Neural-network predictions for materials that may not exist

* FrZnBi [P63/mmc]: ML-r2SCAN+rVV10 elastic shear modulus 15.7 GPa
* LiCa<sub>2</sub>Mg<sub>12</sub>Mn<sub>4</sub>AlO<sub>20</sub> [Cm]: ML-r2SCAN+U+rVV10 elastic shear modulus 105 GPa
* Mg<sub>3</sub>Sn [Imm2]: ML-r2SCAN elastic shear modulus 17.0 GPa
* Sc<sub>3</sub>Ga<sub>2</sub>Bi<sub>3</sub> [I4cm]: ML-r2SCAN elastic shear modulus 28.1 GPa